Au3In on AlN(0001) by ML-r2SCAN => interfacial energy 1.57 J m⁻²